Estimated by a model fitted to DFT

formula & theory & remark & result \\
\hline
MgPd(100) (Pm-3m) with a Zr₃AlN(010) (Cmcm) overlayer & surrogate r²SCAN+rVV10 & - & ideal work of separation (W_sep) 4.22 J m-2 \\
BaSrTi₂O₆(110) (I4mm) [perovskite (100)] with a MnPd(101) (P4/mmm) overlayer & surrogate r²SCAN+rVV10 & this method failed a lab check: work of separation & ideal work of separation (W_sep) 1.61 J m-2 \\
Pd₃Te₂(010) (Cmcm) with a Zr₃Al₃C₅(0001) (P6₃/mmc) overlayer & surrogate r²SCAN+rVV10 & - & ideal work of separation (W_sep) 2.69 J m-2 \\
InP(110) (F-43m) with a Pt₂B(0001) (P6₃/mmc) overlayer & surrogate r²SCAN+rVV10 & this method failed a lab check: work of separation & ideal work of separation (W_sep) 2.25 J m-2 \\
Ca-terminated CaZrO₃(010) (orthorhombic perovskite type)–Sr(001) interface & surrogate r²SCAN+rVV10 & this method failed a lab check: a work of adhesion's change between two substrates & separation work 0.87 J m-2 \\
NbSi₂(11−21) (C40 type)–Al(111) interface & surrogate r²SCAN+rVV10 & this method has passed no lab check, and failed one on pairs that react & separation work 2.69 J m-2 \\
Cu₃Au(110) (Pm-3m) with a NbN(100) (Fm-3m) overlayer & surrogate r²SCAN+rVV10 & - & ideal work of separation (W_sep) 1.99 J m-2 \\
TiGa₃(001) (I4/mmm) with a TiO(201) (C2/m) overlayer & surrogate r²SCAN+rVV10 & - & ideal work of separation (W_sep) 2.54 J m-2 \\
RbNdO₂(10-14) (R-3m) with a CaWO₄(001) (I4₁/a) overlayer & surrogate r²SCAN+rVV10 & - & ideal work of separation (W_sep) 0.87 J m-2 \\
Nb₃B₂(100) (P4/mbm) with a LuPd(100) (Pm-3m) overlayer & surrogate r²SCAN+rVV10 & - & ideal work of separation (W_sep) 3.52 J m-2 \\
Nd₂S₃(101) (Pnma) with a ScAl₃(110) (Pm-3m) overlayer & surrogate r²SCAN+rVV10 & this method failed a lab check: work of separation & ideal work of separation (W_sep) 1.21 J m-2 \\
Pm-3m CoAl(111) on I41/amd Sn(110) & surrogate r²SCAN+rVV10 & - & ideal work of separation (W_sep) 3.49 J m-2 \\